Machine-learning estimates, not calculations

cubic ZrO₂(111) deposited on trigonal BiPO₄(101̄0); surrogate r2SCAN+rVV10; work of separation 1.19 J/m²
P6/mmm ScB2(0001) on P212121 BaGeO3(001); surrogate r2SCAN+rVV10 (remark: this method failed a lab check: work of separation); work of separation 1.12 J/m²
rhombohedral Bi(011̄2) deposited on cubic LaN(100); surrogate r2SCAN+rVV10 (remark: this method failed a lab check: work of separation); work of separation 0.87 J/m²
cubic Cu(100) deposited on cubic NaI(100); surrogate r2SCAN+rVV10 (remark: this method failed a lab check: work of separation); work of separation 0.5 J/m²
Cd(0001) on Li₂O(111) (antifluorite type); surrogate r2SCAN+rVV10 (remark: this method failed a lab check: a work of adhesion's change between two substrates); work of separation 0.46 J/m²
Pb(111) on Hf-ended SrHfO₃(101) (orthorhombic perovskite type); surrogate r2SCAN+rVV10 (remark: this method failed a lab check: a work of adhesion's change between two substrates); work of separation 0.62 J/m²
orthorhombic BaCO₃(001) deposited on rhombohedral KLaTe₂(112̄0); surrogate r2SCAN+rVV10; work of separation 0.46 J/m²
hexagonal Ti₂GaN(101̄0) deposited on orthorhombic Zr₃AlN(010); surrogate r2SCAN+rVV10; work of separation 2.12 J/m²